# Learned estimates of DFT results for known or invented materials

Calculations on tetragonal MgPbI6Br2F4 in I4_1/amd with ML-r2SCAN+rVV10 yield a hole density of states mass of 3.17 m_e.
With ML-r2SCAN+rVV10, we obtain for monoclinic Mg3Ge4O10(O2) in Cc a hole density of states mass of 13.1 m_e.
Calculations on triclinic RbAgSn2Br6 in P1 with ML-r2SCAN+rVV10 yield a hole density of states mass of 1.38 m_e.
Calculations on tetragonal NaAgPtF6 in P4_2/mnm with ML-r²SCAN yield a hole density of states mass of 13.9 m_e.
With ML-r2SCAN+rVV10, we obtain for orthorhombic NaInP2O6 in Fdd2 a hole density of states mass of 5.0 m_e.
With ML-r2SCAN+rVV10, we obtain for triclinic C10H18ZnO5 in P-1 a hole density of states mass of 9.0 m_e.
Calculations on monoclinic Na8P2Se in C2/m with ML-r2SCAN+rVV10 yield a hole density of states mass of 3.08 m_e.
Calculations on monoclinic Rb2Li2ZrTe4 in C2/m with ML-r2SCAN+rVV10 yield a hole density of states mass of 1.03 m_e.
With ML-r²SCAN, we obtain for monoclinic magnesium pyroarsenate (Mg2As2O7) in C2/c a hole density of states mass of 5.9 m_e.
With ML-r2SCAN+rVV10, we obtain for monoclinic C13H9CdO5S5 in P2_1 a hole density of states mass of 6.5 m_e.
Calculations on triclinic nitrochlorobenzene (C6H4O2NCl) in P-1 with ML-r2SCAN+rVV10 yield a hole density of states mass of 6.9 m_e.
Calculations on cubic K5OBr2F in P2_13 with ML-r2SCAN+rVV10 yield a hole density of states mass of 12.2 m_e.
Calculations on tetragonal Na2Tl3Ge3F15 in P4_2nm with ML-r²SCAN yield a hole density of states mass of 6.3 m_e.
With ML-r2SCAN+rVV10, we obtain for K3Sr3AlP4 in P63mc a hole density of states mass of 1.38 m_e.
Calculations on As2O4Cl5 in P1 with ML-r2SCAN+rVV10 yield a hole density of states mass of 10.2 m_e.
With ML-r²SCAN, we obtain for rhombohedral potassium metagallate (KGaO2) in R-3c a hole density of states mass of 9.3 m_e.